Machine-learning estimates, not calculations

{"compound": "Nb3Ge(111) (Pm-3n)/WTe2(001) (Pmn21) interface", "method": "ML-r2SCAN+rVV10", "separation work [J/m2]": 1.72}
{"compound": "TiGe2(111) (Fddd)/LiRhO2(10-14) (R-3m) interface", "method": "ML-r2SCAN+rVV10", "remark": "this method failed a lab check: work of separation", "separation work [J/m2]": 1.67}
{"compound": "PtCoO2(01-12) (R-3m)/Ti3SiC2(0001) (P63/mmc) interface", "method": "ML-r2SCAN+rVV10", "separation work [J/m2]": 4.91}
{"compound": "Zr2InN(0001) (P63/mmc)/TaN(10-10) (P-6m2) interface", "method": "ML-r2SCAN+rVV10", "separation work [J/m2]": 4.22}
{"compound": "Pt3Ge2(001) (Pnma)/ZrPtGe(100) (Pnma) interface", "method": "ML-r2SCAN+rVV10", "separation work [J/m2]": 3.49}
{"compound": "TiGa3(001) (I4/mmm)/MgIn2S4(100) (Fd-3m) interface", "method": "ML-r2SCAN+rVV10", "remark": "this method failed a lab check: work of separation", "separation work [J/m2]": 1.64}
{"compound": "Sc5Ge3(0001) (P63/mcm)/MgPd(111) (Pm-3m) interface", "method": "ML-r2SCAN+rVV10", "separation work [J/m2]": 3.43}
{"compound": "Ba2ZnN2(001) (I4/mmm)/SiC2N4(100) (Pn-3m) interface", "method": "ML-r2SCAN+rVV10", "separation work [J/m2]": 1.24}
{"compound": "NbO(100) (Pm-3m)/ZrN(100) (Fm-3m) interface", "method": "ML-r2SCAN+rVV10", "separation work [J/m2]": 2.21}
{"compound": "HfSi(210) (FeB structure) with a Li(110) overlayer", "method": "ML-r2SCAN+rVV10", "remark": "this method has passed no lab check, and failed one on pairs that react", "ideal work of separation (W_sep) [J/m2]": 1.76}
{"compound": "YbHg(110) (Pm-3m)/TiO2(112) (I41/amd) interface", "method": "ML-r2SCAN+rVV10", "remark": "this method failed a lab check: work of separation", "separation work [J/m2]": 1.64}
{"compound": "Ni(111) (Fm-3m)/BiInO3(010) (Pna21) interface", "method": "ML-r2SCAN+rVV10", "remark": "this method failed a lab check: work of separation", "separation work [J/m2]": 1.82}